Task: estimate the ML-HSE result for the (101) surface of strontium indium niobium oxide Sr2InNbO6 (I4/m) (from the bulk band edges).
Answer: valence band maximum below the vacuum level 5.35 eV

Q: What does ML-HSE give for the (100) surface of InAl7S8 (F-43m) (from the bulk band edges)?
A: The valence band maximum below the vacuum level is 6.04 eV.

Task: estimate the ML-r2SCAN+rVV10 result for the (010) surface of Ca5Ga2As6 (Pbam) (from the bulk band edges).
Answer: valence band maximum below the vacuum level 2.77 eV

Q: What does ML-r²SCAN give for the (100) surface of yttrium tantalum fluoride YTaF6 (C2/m) (from the bulk band edges)?
A: The valence band maximum below the vacuum level is 4.07 eV.

Q: What does ML-HSE give for the (110) surface of zirconium titanium oxide Zr2TiO6 (C2/c) (from the bulk band edges)?
A: The valence band maximum below the vacuum level is 7.87 eV.

Task: estimate the ML-r2SCAN+U result for the (100) surface of BeTi2O5 (Cmcm) (from the bulk band edges).
Answer: valence band maximum below the vacuum level 7.02 eV

Task: estimate the ML-r2SCAN+rVV10 result for the (01-12) surface of KAg2IrCl6 (R-3) (from the bulk band edges).
Answer: valence band maximum below the vacuum level 6.03 eV

Task: estimate the ML-r2SCAN+U result for the (100) surface of magnesium cadmium neptunium oxide MgCd2NpO6 (P21/c) (from the bulk band edges).
Answer: valence band maximum below the vacuum level 6.33 eV

Task: estimate the ML-r²SCAN result for the (100) surface of lead zirconium oxide Pb3ZrO5 (Pca21) (from the bulk band edges).
Answer: valence band maximum below the vacuum level 4.97 eV

Q: What does ML-HSE give for the (01-12) surface of Ca2ZnO3 (P-3m1) (from the bulk band edges)?
A: The valence band maximum below the vacuum level is 5.26 eV.

Q: What does ML-r²SCAN give for the C12H6N2O4Pb (010) surface (Pmn21) (from the bulk band edges)?
A: The valence band maximum below the vacuum level is 5.90 eV.

Q: What does ML-HSE give for the GeMnOTe (011) surface (P21/m) (from the bulk band edges)?
A: The valence band maximum below the vacuum level is 4.90 eV.

Task: estimate the ML-HSE result for the (10-12) surface of gallium iron iridium oxide GaFeIrO6 (P-31c) (from the bulk band edges).
Answer: valence band maximum below the vacuum level 7.62 eV

Task: estimate the ML-r²SCAN result for the CsHf2NO3 (312) surface (Imm2) (from the bulk band edges).
Answer: valence band maximum below the vacuum level 4.50 eV

Task: estimate the ML-HSE result for the (10-1) surface of SO2 (C2/c) (from the bulk band edges).
Answer: valence band maximum below the vacuum level 8.29 eV

Q: What does ML-r²SCAN give for the (100) surface of CaS3 (P-421m) (from the bulk band edges)?
A: The valence band maximum below the vacuum level is 5.93 eV.

Q: What does ML-r2SCAN+rVV10 give for the C3H6As7NaO2 (11-2) surface (C2/c) (from the bulk band edges)?
A: The valence band maximum below the vacuum level is 4.95 eV.

Q: What does ML-r²SCAN give for the (201) surface of BaHfF6 (Cmme) (from the bulk band edges)?
A: The valence band maximum below the vacuum level is 9.37 eV.

Q: What does ML-r²SCAN give for the (011) surface of lithium strontium aluminum nitride Li4SrAl2N4 (P21/c) (from the bulk band edges)?
A: The valence band maximum below the vacuum level is 2.98 eV.

Q: What does ML-HSE give for the (001) surface of CrNbO4 (Cmcm) (from the bulk band edges)?
A: The valence band maximum below the vacuum level is 6.54 eV.

Task: estimate the ML-HSE result for the AlBO8W2 (0001) surface (P-3m1) (from the bulk band edges).
Answer: valence band maximum below the vacuum level 7.82 eV

Q: What does ML-r2SCAN+U give for the BaO8P2Pu (112) surface (C2/m) (from the bulk band edges)?
A: The valence band maximum below the vacuum level is 7.27 eV.

Task: estimate the ML-HSE result for the (10-14) surface of rubidium gallium oxide RbGaO2 (R-3m) (from the bulk band edges).
Answer: valence band maximum below the vacuum level 4.74 eV

Q: What does ML-r²SCAN give for the AcAtH2 (0001) surface (P-3m1) (from the bulk band edges)?
A: The valence band maximum below the vacuum level is 5.84 eV.